Estimates, from a fitted model

# ML-estimated high-frequency dielectric constant; ML-estimated formation energy [eV/at.]; ML-estimated incompressibility [GPa]; ML-estimated Debye temperature θ_D [K]
Br0.603Cl0.067Se2 is 6.6, -0.08, 13.3, 141
Cd2 Eu7 In4 P10 is 11.6, -0.98, 56, 251
Sn0.25Ge0.75As2O6 is 3.38, -1.57, 43.6, 343
Cd7 La1 O12 is 4.48, -1.33, 127, 325
Dy1 Mn1 S3 is 8.7, -1.63, 77, 309
Er1 In1 O3 is 3.75, -2.95, 168, 406
Cs1 Ga1 N2 O7 is 2.51, -1.00, 26.5, 259
Ba1.83Sr0.1Nb1.9S6.39 is 8.3, -1.65, 46.8, 248
PCl5 is 3.29, -0.75, 7.5, 160
Ge1 O20 Y12 is 3.60, -3.77, 151, 504
Br1 Ga1 N2 Sr2 is 4.36, -1.26, 63, 289
Al0.58In0.42As is 9.4, -0.47, 70, 309
Al0.98Ga0.02N is 4.20, -1.63, 210, 948
PbZr0.53Ti0.47O3 is 5.8, -2.61, 96, 304
Ba1 Ca2 N2 is 5.7, -0.88, 61, 316
Cl1 O3 Sr2 Y1 is 3.54, -3.39, 81, 370
LiBrO3 (P63) is 3.01, -0.74, 30.2, 318
TeBr4 is 5.3, -0.39, 10.4, 113
H6TeC4S6 is 4.07, 0.08, 9.6, 191
EuGd2Sc3O9 is 4.22, -3.82, 170, 493
Br7 N1 (Pnma) is 5.3, 0.15, 9.2, 114
Ta2SnS6 is 12.4, -0.91, 46.5, 232
K3SiB3Se8 is 4.33, -0.75, 16.8, 175
Cu1 Ga2 Te4 is 10.2, -0.38, 37.1, 208